- PbBe4Hf4Te4 (P4mm), (001) slab: an ML model of the study of adsorption in HSE06+D4 (starting from r2SCAN's structures) HSE06-D4 adsorption energy of OH 0.40 eV
- NbO2 (P2_1/c), (100) slab, from the bulk band edges: ML-r2SCAN meta-GGA E_vac − E_VBM 4.68 eV
- LiTaS3 (Cmcm), N_S, in the growth regime where the defect forms most readily: ML-r2SCAN with HSE06 band edges (remark: further charges may be stable) ΔHf (EF = E_VBM + Eg/2) 2.01 eV
- Zr3Cu4Si2 in contact with O-terminated diamond(001): ML-r2SCAN meta-GGA interface energy E_int -4.82 J/m²
- HfZr2VS8 (P4/nmm): ML-HSE06 hybrid DFT estimated Eg 0.29 eV
- cubic barium sulfide (100)/tetragonal hafnium oxide (100) interface: ML-r2SCAN+rVV10 with HSE06 band edges valence-band edge of BaS above that of HfO2 1.65 eV
- non-crystalline (TiO2)0.507(Al2O3)0.246(Ta2O5)0.246: ML-r2SCAN with HSE06's shift (remark: a learned potential made the glass; this method failed a lab check) estimated optical gap E_opt from Tauc extrapolation 4.33 eV
- Ca3B2N4 (Pnnm), Sn_N: ML-HSE06 hybrid DFT (remark: further charges may be stable) acceptor ionization energy (0/1-) 2.11 eV
- Cr(110) on KTaO3(110) (cubic perovskite structure): ML-r2SCAN+rVV10 with HSE06 band edges n-type barrier height -0.35 eV
- HfRhGe (P-62m): ML-r2SCAN meta-GGA plasma energy 3.04 eV
- thallium(0001) in contact with palladium silicide (11−21) (Fe2P structure): ML-r2SCAN+rVV10 (remark: this method failed a lab check) reversible work per unit area to separate the interface into two free surfaces 1.58 J/m²
- PbIn5Ru2O12 (Pn-3), (100) slab: ML-r2SCAN meta-GGA E_surf 1.05 J/m²
- RbScSeS (R3m): ML-r2SCAN+rVV10 estimated Eg 1.80 eV
- non-crystalline La0.5Si0.38Sc0.12O1.495N0.13: an ML model of a learned potential mass density ρm 4.84 g cm⁻³
- ThGdCu2O2S2 (P4mm): ML-HSE06 hybrid DFT estimated Eg 1.80 eV
- CoRhSi (Pnma), (101) slab: ML-r2SCAN meta-GGA E_vac − EF 4.72 eV